a-S54Se40Si6 / ML-r2SCAN (remark: a learned potential made the glass) / static dielectric constant: 5.70
amorphous Cu54Al46 oxide / ML-r2SCAN (remark: a learned potential made the glass) / static dielectric constant: 10.7
a-Si0.75K0.16Na0.09O1.625 / ML-r2SCAN (remark: a learned potential made the glass) / static dielectric constant: 5.17
a-Al0.71Zr0.29OxNy (N/(N+O) = 0.15) / ML-r2SCAN (remark: a learned potential made the glass) / static dielectric constant: 13.4
a-Al0.45B0.35Zr0.2OxNy (N/(N+O) = 0.55) / ML-r2SCAN (remark: a learned potential made the glass) / static dielectric constant: 11.8
a-Si0.63K0.18Li0.1Mg0.09O1.49 / ML-r2SCAN (remark: a learned potential made the glass) / static dielectric constant: 5.63
amorphous Al70Zn30 oxynitride with 16% N / ML-r2SCAN (remark: a learned potential made the glass) / static dielectric constant: 9.7
amorphous La55Si39Hf6 oxide / ML-r2SCAN (remark: a learned potential made the glass) / static dielectric constant: 16.2
a-Hf0.78Ta0.14Al0.08O2.03 / ML-r2SCAN (remark: a learned potential made the glass) / static dielectric constant: 18.5
a-Si0.69Te0.31O2 / ML-r2SCAN (remark: a learned potential made the glass) / static dielectric constant: 6.98
amorphous Hf84Li16 oxide / ML-r2SCAN (remark: a learned potential made the glass) / static dielectric constant: 18.4
a-Ga0.54Zn0.26Sn0.2O1.47 / ML-r2SCAN (remark: a learned potential made the glass) / static dielectric constant: 12.7
a-Ga0.59Y0.27Si0.14O1.57 / ML-r2SCAN (remark: a learned potential made the glass) / static dielectric constant: 12.1
amorphous Zn55Si26W19 oxide / ML-r2SCAN (remark: a learned potential made the glass) / static dielectric constant: 9.5
amorphous Sb28P45Se27 / ML-r2SCAN (remark: a learned potential made the glass) / static dielectric constant: 24.0
amorphous Ni46Al29Li25 oxide / ML-r2SCAN (remark: a learned potential made the glass) / static dielectric constant: 10.0